Values estimated by a neural network for possibly hypothetical materials:

Q: What does ML-r2SCAN+rVV10 give for CaZn2O3 (Cmcm, #63)?
A: The mean κ_lat at room temperature with no phonon–isotope scattering (r2SCAN phonon BTE) is 8.5 W/m-K.

Task: estimate the ML-r2SCAN meta-GGA result for Sr2Mg3O5 (Immm, #71) (at 300 K).
Answer: k_L (no isotope scattering) 7.0 W/m-K

Task: estimate the ML-r2SCAN+U result for CdBeO2 (Pna21) (at 300 K).
Answer: k_L (no isotope scattering) 8.1 W/m-K

Q: What does ML-r2SCAN+rVV10 give for In2Ga4Te3O6 (P63/m, #176) (at 300 K)?
A: The k_L (no isotope scattering) is 3.01 W/m-K.

Q: What does ML-r2SCAN meta-GGA give for RbGaPo2 (C2/c, #15) (at 300 K)?
A: The k_L (no isotope scattering) is 0.51 W/m-K.

Task: estimate the ML-r2SCAN+rVV10 result for CsLuZnTe3 (Cmcm, #63) (at 300 K).
Answer: k_L (no isotope scattering) 1.22 W/m-K

Q: What does ML-r2SCAN meta-GGA give for MnAcGaS4 (Pnma) (at 300 K)?
A: The k_L (no isotope scattering) is 1.81 W/m-K.

Q: What does ML-r2SCAN meta-GGA give for BeSi3As2 (I-4m2, #119)?
A: The mean κ_lat at room temperature with no phonon–isotope scattering (r2SCAN phonon BTE) is 86 W/m-K.

Task: estimate the ML-r2SCAN meta-GGA result for Mg2ZnN2 (P3m1).
Answer: mean κ_lat at room temperature with no phonon–isotope scattering (r2SCAN phonon BTE) 8.2 W/m-K

Q: What does ML-r2SCAN meta-GGA give for ZnAs2O4 (P42/mbc, #135) (temperature: 300)?
A: The mean κ_lat at room temperature with no phonon–isotope scattering (r2SCAN phonon BTE) is 2.88 W/m-K.

Task: estimate the ML-r2SCAN+rVV10 result for Tl6MnSe4 (P63mc) (at 300 K).
Answer: k_L (no isotope scattering) 0.35 W/m-K

Task: estimate the ML-r2SCAN+rVV10 result for K4CuAgBi2 (C2/m, #12) (at 300 K).
Answer: k_L (no isotope scattering) 0.76 W/m-K

Q: What does ML-r2SCAN meta-GGA give for Sr8PtSi2O14 (C2, #5) (at 300 K)?
A: The k_L (no isotope scattering) is 1.03 W/m-K.

Q: What does ML-r2SCAN meta-GGA give for LaAgOS (Pcca, #54) (at 300 K)?
A: The k_L (no isotope scattering) is 1.54 W/m-K.

Q: What does ML-r2SCAN meta-GGA give for SrHo2Zr2Mn2S10 (P2, #3) (temperature: 300)?
A: The mean κ_lat at room temperature with no phonon–isotope scattering (r2SCAN phonon BTE) is 1.25 W/m-K.

Q: What does ML-r2SCAN+U give for CrSnZrO6 (P42nm, #102) (at 300 K)?
A: The k_L (no isotope scattering) is 8.0 W/m-K.